Estimated by a model fitted to DFT

A substitutional Te dopant neighboring Li at an interstitial site (Te<sub>Ge</sub>–Li<sub>i</sub>) in germanium was studied in ML-predicted DFT-HSE06, where its complex binding energy (Fermi level at the valence band maximum, energy cost of separating the pair) equals -0.56 eV.
Li at an interstitial site neighboring the O self-interstitial (Li<sub>i</sub>–O<sub>i</sub>) in ferroelectric orthorhombic hafnium oxide was studied in ML-DFT-HSE06 (remark: shallow levels aren't counted), where its charge-state transition level (1+/2+) referenced to the VBM equals 0.59 eV.
Within estimated DFT-HSE06, a Li atom occupying an Al lattice site neighboring a Mg atom occupying an Al lattice site (LiAl–MgAl) in theta-alumina is found to have a complex binding energy (Fermi level in the middle of the gap, energy cost of separating the pair) of -1.07 eV.
Within ML-DFT-HSE06, a Sr atom occupying a Zn lattice site neighboring C at an interstitial site (Sr<sub>Zn</sub>–C<sub>i</sub>) in zinc-blende ZnS is found to have a complex binding energy (Sr<sub>Zn</sub><sup>0</sup> + C<sub>i</sub><sup>1-</sup> -> (Sr<sub>Zn</sub>–C<sub>i</sub>)<sup>1-</sup>, energy cost of separating the pair) of 0.44 eV.
A C atom occupying a Ga lattice site neighboring F at an interstitial site (C<sub>Ga</sub>–F<sub>i</sub>) in gallium nitride was studied in estimated DFT-HSE06, where its complex binding energy (C<sub>Ga</sub><sup>1+</sup> + F<sub>i</sub><sup>0</sup> -> (C<sub>Ga</sub>–F<sub>i</sub>)<sup>1+</sup>, energy cost of separating the pair) equals 1.74 eV.
Sn on Al's site next to interstitial O in wurtzite AlN (P63mc) was studied in ML-predicted DFT-HSE06, where its complex binding energy (Fermi level at the valence band maximum, energy cost of separating the pair) equals -0.47 eV.
Interstitial Co next to interstitial Cr in hexagonal La2O3 (P-3m1) was studied in ML-estimated DFT-HSE06, where its complex binding energy (Co<sub>i</sub><sup>3+</sup> + Cr<sub>i</sub><sup>3+</sup> -> (Co<sub>i</sub>–Cr<sub>i</sub>)<sup>6+</sup>, energy cost of separating the pair) equals -1.02 eV.
Migration of the vanadium interstitial in monoclinic zirconia (q=+1) was studied in estimated DFT-r2SCAN, where its migration barrier equals 2.55 eV.